Values estimated by a neural network (not simulated directly)

With ML-r2SCAN+rVV10, we obtain for Ba5SbTe4 (#139) a bulk modulus of 31.8 GPa.
With ML-r²SCAN, we obtain for Li5ReO6 (#12) (at T = 300 K) an isotopically pure lattice thermal conductivity of 3.7 W/(m K).
With ML-r2SCAN+rVV10, we obtain for a film of dimolybdenum boride (101) on manganese titanate (01-12), lattice match 2 (remark: this method failed a lab check) a work of separation of 2.24 J/m².
Calculations on Ge and Y on each other's sites in Y6CrGe (P21/m) (charge: 0) with ML-r²SCAN yield an energy to exchange two nearby atoms of 2.55 eV.
Calculations on an Al substitutional on Sn (Al_Sn) in Mg2TiSnSi2O10 (#2) with ML-HSE06 (remark: further charges may be stable) yield a transition level above valence band (0/-1) of 1.21 eV.
With ML-r²SCAN, we obtain for Tl4OBr2 (#11) a shear modulus of 5.9 GPa.
With ML-r²SCAN, we obtain for Ba2SeCuO6 (C2/m) a shear modulus of 40.2 GPa.
Calculations on a-Ga–Ge–Si–Se (23 at.% Ga, 19 at.% Ge, 12 at.% Si and 46 at.% Se) with ML-HSE06 (remark: a learned potential made the glass) yield an estimated gap without tail states of 2.07 eV.